Crystal; Theory; Remark; Result
β-In0.5Al1.5O3/β-Ga2O3 interface, strained to β-Ga2O3 (−201); an ML model of a dielectric-dependent hybrid+SOC; this method failed a lab check; valence band offset Ev(β-Al1.5In0.5O3) − Ev(β-Ga2O3) 0.0 eV
PbHfO3/LaY0.5Ga0.5O3 interface, strained to LaInO3 (001); an ML model of a dielectric-dependent hybrid+SOC; this method failed a lab check; valence band offset Ev(PbHfO3) − Ev(LaGa0.5Y0.5O3) 0.8 eV
PbSnO3/KTaO3 interface, strained to PbSn0.5Ti0.5O3 (001); an ML model of a dielectric-dependent hybrid+SOC; this method failed a lab check; valence band offset Ev(PbSnO3) − Ev(KTaO3) 0.6 eV
Bi0.5Y0.5GaO3/BiSc0.75Al0.25O3 interface, strained to Ba0.5Ca0.5Hf0.75Ge0.25O3 (001); an ML model of a dielectric-dependent hybrid+SOC; this method failed a lab check; valence band offset Ev(Y0.5Bi0.5GaO3) − Ev(BiAl0.25Sc0.75O3) 0.0 eV
β-Al0.75In0.5Ga0.75O3/β-Ga1.5Al0.5O3 interface, strained to β-Al0.25Ga1.75O3 (010); an ML model of a dielectric-dependent hybrid+SOC; this method failed a lab check; valence band offset Ev(β-Al0.75In0.5Ga0.75O3) − Ev(β-Al0.5Ga1.5O3) 0.0 eV
β-Ga2S3/β-Al0.75Ga1.25O3 on β-Al0.75Ga1.25O3(010); an ML model of a dielectric-dependent hybrid+SOC; this method failed a lab check; valence band offset Ev(β-Ga2S3) − Ev(β-Al0.75Ga1.25O3) 0.1 eV
BaTiO3/Sr0.5Ba0.5GeO3 interface, strained to Ca0.5Pb0.5Zr0.5Hf0.5O3 (001); an ML model of a dielectric-dependent hybrid+SOC; this method failed a lab check; valence band offset Ev(BaTiO3) − Ev(Ba0.5Sr0.5GeO3) 0.1 eV
Pb0.5Ba0.5SnO3/NaSbO3 interface, strained to SrZrO3 (001); an ML model of a dielectric-dependent hybrid+SOC; this method failed a lab check; valence band offset Ev(Ba0.5Pb0.5SnO3) − Ev(NaSbO3) 0.4 eV
NaSbO3/AgNb0.5Ta0.5O3 interface, strained to NdScO3 (001); an ML model of a dielectric-dependent hybrid+SOC; this method failed a lab check; valence band offset Ev(NaSbO3) − Ev(AgTa0.5Nb0.5O3) -1.2 eV
Ba0.5Pb0.5HfO3/PbZrO3 on PrScO3(001); an ML model of a dielectric-dependent hybrid+SOC; this method failed a lab check; valence band offset Ev(Ba0.5Pb0.5HfO3) − Ev(PbZrO3) -0.3 eV
SrZrO3/AgSbO3 interface, strained to SrTiO3 (001); an ML model of a dielectric-dependent hybrid+SOC; this method failed a lab check; valence band offset Ev(SrZrO3) − Ev(AgSbO3) -1.0 eV
LaGa0.25Al0.75O3/Sr0.5Pb0.5Zr0.5Hf0.5O3 interface, strained to SrTiO3 (001); an ML model of a dielectric-dependent hybrid+SOC; this method failed a lab check; valence band offset Ev(LaAl0.75Ga0.25O3) − Ev(Sr0.5Pb0.5Zr0.5Hf0.5O3) -0.9 eV
β-Al0.5In0.25Ga1.25O3/β-In0.5Al0.5GaO3 interface, strained to β-In0.5Ga1.5O3 (001); an ML model of a dielectric-dependent hybrid+SOC; this method failed a lab check; valence band offset Ev(β-Al0.5In0.25Ga1.25O3) − Ev(β-Al0.5In0.5GaO3) -0.1 eV
β-Al0.75In0.25GaO3/β-Al0.5In0.25Ga1.25O3 on β-Al0.25In0.25Ga1.5O3(001); an ML model of a dielectric-dependent hybrid+SOC; this method failed a lab check; valence band offset Ev(β-Al0.75In0.25GaO3) − Ev(β-Al0.5In0.25Ga1.25O3) -0.1 eV
CaZrO3/Sr0.5Ba0.5TiO3 interface, strained to SrTiO3 (001); an ML model of a dielectric-dependent hybrid+SOC; this method failed a lab check; valence band offset Ev(CaZrO3) − Ev(Ba0.5Sr0.5TiO3) -0.8 eV
PbTi0.25Zr0.75O3/SrZrO3 interface, strained to KTaO3 (001); an ML model of a dielectric-dependent hybrid+SOC; this method failed a lab check; valence band offset Ev(PbZr0.75Ti0.25O3) − Ev(SrZrO3) 1.4 eV